amorphous SiO2/HfO2 with a mixed-oxide dipole layer (75% La, 25% Sc) by ML-DFT (r2SCAN) (remark: a learned potential made the glass; this method failed a lab check; the HfO2 is largely crystalline) => threshold shift -0.540 V
amorphous SiO2/HfO2 with an oxide layer of 75% Mo and 25% Bi by ML-DFT (r2SCAN) (remark: a learned potential made the glass; this method failed a lab check; the HfO2 is largely crystalline) => threshold shift -0.406 V
amorphous SiO2/HfO2 with a mixed-oxide dipole layer (50% Bi, 50% Sr) by ML-DFT (r2SCAN) (remark: a learned potential made the glass; this method failed a lab check; the HfO2 is largely crystalline) => threshold shift -1.039 V
amorphous SiO2/HfO2 gate stack with 3.6×10¹⁴ cations/cm² in its 50% Ag–50% Ta oxide dipole layer by ML-DFT (r2SCAN) (remark: a learned potential made the glass; this method failed a lab check; the HfO2 is largely crystalline) => threshold shift -0.670 V
amorphous SiO2/HfO2 with a mixed-oxide dipole layer (75% Hf, 25% Ge) by ML-DFT (r2SCAN) (remark: a learned potential made the glass; this method failed a lab check; the HfO2 is largely crystalline) => threshold shift -0.157 V
amorphous SiO2/HfO2 with a mixed-oxide dipole layer (75% Sc, 25% Al) by ML-DFT (r2SCAN) (remark: a learned potential made the glass; this method failed a lab check; the HfO2 is largely crystalline) => threshold shift -0.073 V
amorphous SiO2/HfO2 with a mixed-oxide dipole layer (75% Zr, 25% Y) by ML-DFT (r2SCAN) (remark: a learned potential made the glass; this method failed a lab check; the HfO2 is largely crystalline) => threshold shift -0.152 V
a-SiO2/a-HfO2 (Gd oxide layer) by ML-DFT (r2SCAN) (remark: a learned potential made the glass; this method failed a lab check; the HfO2 is largely crystalline) => threshold shift -0.446 V
amorphous SiO2/HfO2 with a mixed-oxide dipole layer (75% Pb, 25% La) by ML-DFT (r2SCAN) (remark: a learned potential made the glass; this method failed a lab check; the HfO2 is largely crystalline) => threshold shift -0.849 V
amorphous SiO2/HfO2 with a mixed-oxide dipole layer (75% Ga, 25% Tl) by ML-DFT (r2SCAN) (remark: a learned potential made the glass; this method failed a lab check; the HfO2 is largely crystalline) => threshold shift -0.350 V
amorphous SiO2/HfO2 with a mixed-oxide dipole layer (50% B, 50% Tm) by ML-DFT (r2SCAN) (remark: a learned potential made the glass; this method failed a lab check; the HfO2 is largely crystalline) => threshold shift -0.191 V
amorphous SiO2–HfO2 dielectric stack whose titanium oxide interlayer contains 3.6×10¹⁴ cations per square centimetre by ML-DFT (r2SCAN) (remark: a learned potential made the glass; this method failed a lab check; the HfO2 is largely crystalline) => threshold shift -0.090 V
amorphous SiO2/HfO2 with a mixed-oxide dipole layer (75% Nb, 25% Lu) by ML-DFT (r2SCAN) (remark: a learned potential made the glass; this method failed a lab check; the HfO2 is largely crystalline) => threshold shift -0.095 V
amorphous SiO2/HfO2 with a mixed-oxide dipole layer (75% Tl, 25% Ti) by ML-DFT (r2SCAN) (remark: a learned potential made the glass; this method failed a lab check; the HfO2 is largely crystalline) => threshold shift -0.995 V
amorphous SiO2/HfO2 with an oxide layer of 50% Ce and 50% V by ML-DFT (r2SCAN) (remark: a learned potential made the glass; this method failed a lab check; the HfO2 is largely crystalline) => threshold shift -0.439 V
amorphous SiO2/HfO2 with an oxide layer of 50% Pr and 50% Zr by ML-DFT (r2SCAN) (remark: a learned potential made the glass; this method failed a lab check; the HfO2 is largely crystalline) => threshold shift -0.373 V
amorphous SiO2/HfO2 with a mixed-oxide dipole layer (75% Th, 25% W) by ML-DFT (r2SCAN) (remark: a learned potential made the glass; this method failed a lab check; the HfO2 is largely crystalline) => threshold shift -0.311 V
a-SiO2/a-HfO2 (Tm oxide layer) by ML-DFT (r2SCAN) (remark: a learned potential made the glass; this method failed a lab check; the HfO2 is largely crystalline) => threshold shift -0.244 V
amorphous SiO2/HfO2 with a mixed-oxide dipole layer (75% Pr, 25% Ac) by ML-DFT (r2SCAN) (remark: a learned potential made the glass; this method failed a lab check; the HfO2 is largely crystalline) => threshold shift -0.617 V
amorphous SiO2/HfO2 with an oxide layer of 75% In and 25% Mo by ML-DFT (r2SCAN) (remark: a learned potential made the glass; this method failed a lab check; the HfO2 is largely crystalline) => threshold shift -0.157 V
amorphous SiO2–HfO2 dielectric stack whose promethium oxide interlayer contains 10.9×10¹⁴ cations per square centimetre by ML-DFT (r2SCAN) (remark: a learned potential made the glass; this method failed a lab check; the HfO2 is largely crystalline) => threshold shift -0.546 V
amorphous SiO2/HfO2 with an oxide layer of 75% Cs and 25% Dy by ML-DFT (r2SCAN) (remark: a learned potential made the glass; this method failed a lab check; the HfO2 is largely crystalline) => threshold shift -1.769 V
amorphous SiO2/HfO2 with an oxide layer of 75% Al and 25% Tl by ML-DFT (r2SCAN) (remark: a learned potential made the glass; this method failed a lab check; the HfO2 is largely crystalline) => threshold shift -0.313 V
amorphous SiO2–HfO2 dielectric stack whose uranium oxide interlayer contains 3.6×10¹⁴ cations per square centimetre by ML-DFT (r2SCAN) (remark: a learned potential made the glass; this method failed a lab check; the HfO2 is largely crystalline) => threshold shift -0.257 V
amorphous SiO2/HfO2 with an oxide layer of 50% Ce and 50% Pa by ML-DFT (r2SCAN) (remark: a learned potential made the glass; this method failed a lab check; the HfO2 is largely crystalline) => threshold shift -0.417 V
amorphous SiO2/HfO2 with a mixed-oxide dipole layer (75% Mg, 25% W) by ML-DFT (r2SCAN) (remark: a learned potential made the glass; this method failed a lab check; the HfO2 is largely crystalline) => threshold shift -0.258 V
amorphous SiO2/HfO2 with a mixed-oxide dipole layer (75% Zr, 25% La) by ML-DFT (r2SCAN) (remark: a learned potential made the glass; this method failed a lab check; the HfO2 is largely crystalline) => threshold shift -0.257 V
amorphous SiO2/HfO2 with an oxide layer of 75% Cs and 25% Na by ML-DFT (r2SCAN) (remark: a learned potential made the glass; this method failed a lab check; the HfO2 is largely crystalline) => threshold shift -2.174 V
amorphous SiO2/HfO2 with a mixed-oxide dipole layer (50% Lu, 50% W) by ML-DFT (r2SCAN) (remark: a learned potential made the glass; this method failed a lab check; the HfO2 is largely crystalline) => threshold shift -0.099 V
amorphous SiO2/HfO2 with a mixed-oxide dipole layer (75% Rb, 25% Ba) by ML-DFT (r2SCAN) (remark: a learned potential made the glass; this method failed a lab check; the HfO2 is largely crystalline) => threshold shift -2.050 V
amorphous SiO2/HfO2 with a mixed-oxide dipole layer (50% Ga, 50% Ti) by ML-DFT (r2SCAN) (remark: a learned potential made the glass; this method failed a lab check; the HfO2 is largely crystalline) => threshold shift 0.046 V
amorphous SiO2/HfO2 with an oxide layer of 75% Po and 25% Ra by ML-DFT (r2SCAN) (remark: a learned potential made the glass; this method failed a lab check; the HfO2 is largely crystalline) => threshold shift -1.104 V